compound	space group	method	G [GPa]
Y₃Mg₂Sn₁₀Pd₄Pt₂	I4/mmm, No. 139	ML-DFT (r2SCAN)	32
RbMnVFe₂AuO₈	P1̄, No. 2	ML-r2SCAN+U	25
V₂Pt₉Al	P4/mmm, No. 123	ML-DFT (r2SCAN)	105
MoMg₂Ag	P4/mmm, No. 123	ML-DFT (r2SCAN)	47